formula, symmetry, method, remark, result
GeTe(110) (Fm-3m) contacted by Rh2P(110) (Fm-3m), -, ML-r2SCAN+rVV10 with HSE06 band edges, this method failed a lab check, n-type barrier height 0.38 eV
amorphous C82H18 at 1.807 g/cm³, -, ML-r2SCAN+rVV10, a learned potential made the glass, elastic modulus 150 GPa
"a-YSiAlTiON (20.1 at.% Y, 12.7 at.% Si, 4.9 at.% Al, 3.3 at.% Ti, 37.7 at.% O and 21.2 at.% N)", -, an ML model of a learned potential, -, ρ 4.23 g cm⁻³
β-Ga2O3(100) covered by YPt2, -, ML-r2SCAN with HSE06 band edges, this method failed a lab check, n-type barrier height 0.27 eV
Au4Hg, #87, ML-r2SCAN, -, ΔE_f 0.00 eV per atom
In0.6875Ga0.3125As0.5625Sb0.4375/Al0.1875Ga0.8125Sb on GaAs(001), -, ML-HSE06 + SOC, this method failed a lab check, band offset CBM(Al0.1875Ga0.8125Sb) − CBM(In0.6875Ga0.3125As0.5625Sb0.4375) 0.45 eV
Zr3In on ZnSe(001), -, ML-r2SCAN, -, interface energy E_int -0.40 J m⁻²
amorphous Nb51Zr40Hf9 oxide, -, ML-r2SCAN+rVV10, a learned potential made the glass, energy of formation from the elements -3.23 eV per atom